Estimates for ideal, clean interfaces

[ML-estimated r2SCAN+rVV10] P4/mmm CoPt(101) on P63/mcm Hf5Si3(0001): ideal work of separation = 3.9 J/m^2
[ML-estimated r2SCAN+rVV10] Pb(110) (Fm-3m) on a PtSn(10-10) (P63/mmc) substrate: ideal work of separation = 1.5 J/m^2
[ML-estimated r2SCAN+rVV10] HgIn(01-12) (R-3m) on a Sr3SiO(100) (Pnma) substrate (remark: this method failed a lab check: work of separation): ideal work of separation = 1.4 J/m^2
[ML-estimated r2SCAN+rVV10] Ga(001) (Cmce) on a LiO(10-10) (P63/mmc) substrate (remark: this method failed a lab check: work of separation): ideal work of separation = 0.5 J/m^2
[ML-estimated r2SCAN+rVV10] Na3P(10-10) (P63/mmc) on a CeO2(111) (Fm-3m) substrate: ideal work of separation = 0.6 J/m^2
[ML-estimated r2SCAN+rVV10] R-3m CuCrO2(1-102) on Pnnm RuAs2(101): ideal work of separation = 1.4 J/m^2
[ML-estimated r2SCAN+rVV10] CoSi2(110) (Fm-3m) on a Zn2V2O7(021) (C2/m) substrate (remark: this method failed a lab check: work of separation): ideal work of separation = 1.3 J/m^2
[ML-estimated r2SCAN+rVV10] Zr-ended Zr2SnC(0001) covered by Ba(110) (remark: this method has passed no lab check, and failed one on pairs that react): ideal work of separation = 1.6 J/m^2
[ML-estimated r2SCAN+rVV10] V3Sn(100) (Pm-3n) on a NbIr(110) (P4/mmm) substrate: ideal work of separation = 4.6 J/m^2
[ML-estimated r2SCAN+rVV10] Sr-ended SrHfO3(010) covered by Sc(0001) (remark: this method failed a lab check: a work of adhesion's change between two substrates): ideal work of separation = 1.4 J/m^2
[ML-estimated r2SCAN+rVV10] CaI2(0001) (P-3m1) on a Cu2SiSe3(010) (Cc) substrate: ideal work of separation = 0.2 J/m^2
[ML-estimated r2SCAN+rVV10] Pm-3n W(111) on P21/m Ir4Si5(001): ideal work of separation = 5.7 J/m^2